crystal, space group, method, electron density-of-states effective mass [m0]
Ni2FePO6, Fm-3m, ML-r2SCAN+U, 19.4
Rb₂NaPaS₄, P2/m, ML-r2SCAN+rVV10, 13.0
CuNbP₂Se₆, P1, ML-r2SCAN+rVV10, 2.22
Rb₂Ag₂TiSe₄, P4₂/mcm, ML-r2SCAN+rVV10, 1.76
HgZnBr4, R-3m, ML-r2SCAN+rVV10, 0.35
SbIn₅Se₄S₄, P6₃mc, ML-r2SCAN+rVV10, 0.34
N₆H₁₂O₂, P1̄, ML-r2SCAN+rVV10, 2.9
Ra₂H₃Cl, P3̄m1, ML-r2SCAN meta-GGA, 1.01